| compound | symmetry | case | theory | specific surface energy [J/m2] |
|---|---|---|---|---|
| Ta8 U1 Zn4 | I4/mmm | (110) face | ML-r2SCAN meta-GGA | 2.28 |